- NaNiSb$_{2}$ (space group No. 63), neutral Ni vacancy, under nickel-rich conditions: ML-r²SCAN formation energy 0.8 eV
- amorphous B71Sr29 oxynitride with 58% N: ML-r²SCAN with HSE06's shift (remark: a learned potential made the glass; this method failed a lab check) estimated Tauc gap 4.4 eV
- In$_{0.125}$Ga$_{0.875}$As$_{0.25}$Sb$_{0.75}$–Al$_{0.1875}$Ga$_{0.8125}$As$_{0.125}$Sb$_{0.875}$ heterointerface, strained to InAs (001): ML-HSE06 + SOC (remark: this method failed a lab check) electron barrier from the first layer into the second 0.3 eV
- HfSiO$_{4}$ with a Mn$_{3}$Lu overlayer, with 4.5 interfacial O atoms per nm²: ML-r²SCAN (remark: a learned potential made the glass) unrelaxed work of separation 2.3 J/m²